Surrogate-model predictions

## monoclinic HfO2 [P21/c], Y on Hf's site next to interstitial Co
ML-predicted HSE06 results
complex binding energy (positive if bound) for E<sub>F</sub> = E<sub>v</sub> + E<sub>g</sub>/2: 0.61 eV